Surrogate-model predictions for materials that may not exist.

When Tl migration by the interstitial mechanism in Tl2WO4 [C2/m] (charge: 2, path: the easiest) is calculated with ML-HSE06 on a learned potential's paths, the migration barrier is 0.2 eV. When a film of RhPb on GaP (001) is calculated with ML-r²SCAN with HSE06 band edges (remark: this method failed a lab check), the electron barrier is 1.4 eV. We ran ML-r2SCAN meta-GGA on Cu1 O6 Ta2 [P31m] and found that its mean electron mass is 8 electron masses. We ran ML-r²SCAN+rVV10 on a NiAl (110)/PbTi3O7 (001) stack (remark: this method failed a lab check) and found that its work of separation is 1.2 J/m². When amorphous Ga28S72 is calculated with ML-r²SCAN+D3 (remark: a learned potential made the glass), the predicted gap without tail states is 1.8 eV. We ran ML-r²SCAN with HSE06 band edges on a film of FeNi on 6H-SiC (000-1) (remark: this method failed a lab check) and found that its electron barrier is 1.1 eV. When MnPt(BO3)2 [R-3] is calculated with ML-GW (G0W0 from r²SCAN), the predicted band gap is 3.4 eV. When a V_N^0 center in B3 Ga1 N2 O3 [Cmmm] (N-rich) is calculated with ML-r2SCAN meta-GGA, the defect formation energy is 7.1 eV. We ran ML-r²SCAN+rVV10 on Be7 O8 S2 Se1 Si2 [C2/c] and found that its shear modulus is 81 GPa. We ran ML-r2SCAN meta-GGA on V2MoAl [P4/mmm] and found that its energy of formation is -0.2 eV per atom. When Pb1 Si3 Ti2 [Pmmn] is calculated with ML-DFT (PBEsol), the resistivity at 300 K is 34 μΩ cm. When the (310) surface of Mg2Ir5AlRe2 [P4/mbm] is calculated with ML-r2SCAN meta-GGA, the surface energy is 2.3 J/m². We ran ML-r²SCAN+rVV10 on single-layer PtTe2 supported on Ti (0001) and found that its unrelaxed work of separation is 2.3 J/m². We ran ML-r²SCAN+rVV10 on a V_N^0 center in C1 La1 N3 Pt1 [Imm2] (N-rich) and found that its defect formation energy is 1.5 eV. We ran ML-r²SCAN+rVV10 on a Ni5Ge3 (100)/AlP (110) stack (remark: this method failed a lab check) and found that its work of separation is 2.1 J/m². We ran ML-r²SCAN with HSE06 band edges on a film of HfRu on BeTe (110) (remark: this method failed a lab check) and found that its electron barrier is 1.5 eV. When Ag3 Al8 Mg25 Zn7 [P-4m2] is calculated with ML-r2SCAN meta-GGA, the plasma frequency is 4.1 eV. We ran ML-r²SCAN with HSE06 band edges on a V_S center in Mg4 S5 Zn1 [I-4m2] (remark: further charges may be stable) and found that its transition level above valence band (0/-1) is 4.0 eV. We ran ML-HSE06 hybrid DFT on a H_i center in Cu1 Nb1 O3 [C2/m] (remark: further charges may be stable) and found that its transition level above valence band (+1/0) is 1.7 eV. When the Al5 N6(11-21) surface [P6_3/mcm] is calculated with ML-r²SCAN+rVV10, the work function is 5.2 eV. We ran ML-r²SCAN+U on Fe7 Ga8 O24 Sb1 [P-3m1] and found that its shear modulus is 74 GPa. We ran ML-r²SCAN with HSE06 band edges on a N_O center in Ag3 B7 Cl1 O13 [F-43c] (at the allowed chemical potentials that minimize its formation energy) (remark: further charges may be stable) and found that its formation energy with Fermi level in mid gap is 3.1 eV. When LaHO [R-3m] is calculated with ML-r2SCAN meta-GGA, the electronic permittivity by r2SCAN is 4.5. We ran ML-HSE06 hybrid DFT on B21As2 [C2/m] and found that its predicted band gap is 3.1 eV.